Estimated by a model fitted to DFT

ML-r2SCAN+rVV10 predicts that Pnma GeSe(100) on R-3m CdCN2(11-20) has a work of separation of 0.45 J/m². ML-r2SCAN+rVV10 gives Sr2Nb2O7(010) deposited on Sr2PdO3(001) a work of separation of 1.04 J/m². ML-r2SCAN+rVV10 gives Au(001)/baddeleyite-structured ZrO2(001) (remark: this method failed a lab check: a work of adhesion's change between two substrates) a work of separation of 0.86 J/m². ML-r2SCAN+rVV10 predicts that TaB2(10-11) deposited on CoGe(001) has a work of separation of 3.55 J/m². ML-r2SCAN+rVV10 gives ScGe(001) deposited on InNbO4(010) (remark: this method failed a lab check: work of separation) a work of separation of 2.25 J/m². ML-r2SCAN+rVV10 predicts that Sr4As2O(001) deposited on TiS3(001) has a work of separation of 0.68 J/m². ML-r2SCAN+rVV10 gives ScNi2(100) deposited on Pt(100) a work of separation of 5.59 J/m². ML-r2SCAN+rVV10 gives Cu3Au(100) deposited on Ba2ZnBi2(010) (remark: this method failed a lab check: work of separation) a work of separation of 1.41 J/m². ML-r2SCAN+rVV10 predicts that Mo3B2(100) deposited on ScB2(10-11) has a work of separation of 3.98 J/m². ML-r2SCAN+rVV10 gives Mg2Si(111) deposited on SrIn2O4(100) a work of separation of 1.99 J/m². ML-r2SCAN+rVV10 predicts that B(10-11) deposited on cubic C(100) has a work of separation of 6.41 J/m². ML-r2SCAN+rVV10 gives CuAu(101)/PdCoO2(01−12) (remark: this method has passed no lab check, and failed one on pairs that react) a work of separation of 1.8 J/m². ML-r2SCAN+rVV10 predicts that Ni3P(100) deposited on BiInO3(010) (remark: this method failed a lab check: work of separation) has a work of separation of 1.53 J/m². ML-r2SCAN+rVV10 predicts that Nb5N6(10-10) deposited on MoP(10-10) has a work of separation of 3.12 J/m². ML-r2SCAN+rVV10 gives In(001) deposited on ScSi(010) a work of separation of 1.47 J/m². ML-r2SCAN+rVV10 predicts that ZnPtF6(01-12) deposited on AlPO4(0001) has a work of separation of 0.95 J/m².